# Approximate values from a learned model for possibly hypothetical materials

In10Ca4CuAg5Li4S24 (space group P1) | ML-DD-r²SCANH with spin-orbit coupling | predicted E_gap 2.5 eV
face-centered cubic palladium, isolated Sb solute atom | ML-DFT (r2SCAN) | solution enthalpy referenced to the pure solute element -1.7 eV
Rh2MgS4(311) surface (space group Fd-3m) | ML-DFT (r2SCAN) | ionization potential 5.1 eV
CaPtF6(01-12)/ZnGeAs2(101) interface | ML-r²SCAN+rVV10 with HSE06 band edges | valence band offset (film relative to the substrate) -3.8 eV
V26TbC27 (space group Cm) | ML-DFT (r2SCAN) | formation enthalpy -0.5 eV atom⁻¹
Ga0.875In0.125As/Al0.1875Ga0.8125As0.8125P0.1875 interface (substrate: GaAs(001)) | ML-HSE06 + SOC (remark: this method failed a lab check) | valence band offset (first layer relative to the second layer) 0.2 eV
NbGaSr2O6 (space group Fm-3m) | ML-DFT (r2SCAN) | electron band mass 2.1 m0
InV4C2P(11-20) surface (space group P-6m2) | ML-DFT (r2SCAN) | surface energy γ 2.1 J/m²